Surrogate-model predictions

InGaZnO4 (space group P2/m), Be on Ga's site next to Fe on In's site, an ordered alloy
functional: ML-predicted DFT-HSE06
binding energy (positive if they attract) (Be_Ga(+1) + Fe_In(+1) → Be_Ga–Fe_In(+2)): 0.01 eV

germanium (Ge), complex formed by substitutional titanium and hydrogen at an interstitial site (Ti_Ge–H_i)
functional: estimated DFT-HSE06
binding energy (positive if they attract) (Fermi level at mid-gap): 0.37 eV

monoclinic hafnium dioxide (space group P21/c), complex formed by a substitutional scandium impurity at the hafnium site and a substitutional tantalum impurity at the hafnium site (Sc_Hf–Ta_Hf)
functional: ML-estimated DFT-HSE06
binding energy (positive if they attract) (Fermi level at the host's own trapped hole's level): -0.09 eV

4H-carborundum, complex formed by hydrogen at an interstitial site and sodium at an interstitial site (H_i–Na_i)
functional: ML-DFT-HSE06
remark: shallow levels aren't counted
transition level above valence band (+2/0): 1.28 eV

ordered Hf0.5Zr0.5O2 (space group Pc), complex formed by a substitutional arsenic impurity at the hafnium site and a substitutional iron impurity at the hafnium site (As_Hf–Fe_Hf), atomically ordered alloy
functional: ML-DFT-HSE06
binding energy (positive if they attract) (As_Hf(+1) + Fe_Hf(-2) → As_Hf–Fe_Hf(-1)): 0.56 eV

elemental silicon (Si), complex formed by substitutional germanium and substitutional phosphorus (Ge_Si–P_Si)
functional: ML-predicted DFT-HSE06
binding energy (positive if they attract) (between neutral defects): -0.01 eV

BN (space group F-43m), Be on B's site next to Sc on B's site
functional: ML-estimated DFT-HSE06
binding energy (positive if they attract) (Be_B(-1) + Sc_B(0) → Be_B–Sc_B(-1)): -0.11 eV

alpha-aluminium oxide, complex formed by a substitutional arsenic impurity at the aluminum site and a substitutional lithium impurity at the aluminum site (As_Al–Li_Al)
functional: ML-predicted DFT-HSE06
binding energy (positive if they attract) (As_Al(+2) + Li_Al(+1) → As_Al–Li_Al(+3)): -0.05 eV

α-stannous oxide (space group P4/nmm), complex formed by a substitutional silicon impurity at the oxygen site and a tin vacancy defect (Si_O–Vac_Sn)
functional: ML-predicted DFT-HSE06
binding energy (positive if they attract) (Si_O(+4) + v_Sn(-2) → Si_O–v_Sn(+2)): 3.89 eV

rutile stannic oxide, migration of the Ge_Sn–Vac_Sn pair, q=-4
functional: ML-DFT-r2SCAN
migration barrier: 2.25 eV

gallium(III) nitride (GaN), complex formed by a nitrogen vacancy defect and fluorine at an interstitial site (Vac_N–F_i)
functional: ML-estimated DFT-HSE06
binding energy (positive if they attract) (v_N(+1) + F_i(+1) → v_N–F_i(+2)): 2.65 eV

quartz (silicon dioxide) (space group P3221), complex formed by a substitutional beryllium impurity at the silicon site and a substitutional strontium impurity at the silicon site (Be_Si–Sr_Si)
functional: ML-estimated DFT-HSE06
remark: shallow levels aren't counted
transition level above valence band (-1/-2): 3.67 eV